Machine-learning estimates, not calculations

formula, space group, case, method, remark, result
rutile (titanium dioxide), -, H interstitial defect adjacent to substitutional Hf on the Ti site, estimated hybrid DFT (HSE06), -, binding energy for Hf_Ti⁰ + Hᵢ⁰ -> (Hf_Ti-Hᵢ)⁰ (energy released on pairing) -0.08 eV
wurtzite AlN, P63mc, Nb on Al's site next to S on N's site, ML-predicted hybrid DFT (HSE06), shallow levels aren't counted, (1+/0) charge transition level above the VBM 4.63 eV